Estimates, from a fitted model

# ML-estimated characteristic Debye temperature [K]; ML-estimated coefficient of thermal conductivity [W/m·K]; ML-estimated formation enthalpy [eV atom⁻¹]
YH2Pd2 is 278, 38, -0.61
MoO2.89F0.11 is 387, 3.3, -1.95
Nb20.4Ru5Fe0.7Ge3.9 is 402, 12, -0.31
CsGe7Au3 is 197, 9, -0.10
LuNi3.8Pt0.2P2 is 396, 11, -0.84
Hf2InN (#194) is 339, 23, -1.12
NO3 (nitrate radical) is 216, 3.3, -0.03
Cr0.57Ru0.43 is 470, 14, 0.02